Machine-learning estimates, not calculations

cubic CsF (100)/hexagonal SrAs (10-10) / ML-estimated r2SCAN+rVV10 / work of separation: 0.7 J m-2
P63/mmc Nb2AlC(0001) on I4/mmm NbPd3(112) / ML-estimated r2SCAN+rVV10 / work of separation: 4.6 J m-2
rhombohedral KLuS2 (0001)/tetragonal La2Pd2O5 (100) / ML-estimated r2SCAN+rVV10 / work of separation: 0.7 J m-2
monoclinic Nb2Se3 (10-1)/cubic InP (110) / ML-estimated r2SCAN+rVV10 (remark: this method failed a lab check: work of separation) / work of separation: 0.4 J m-2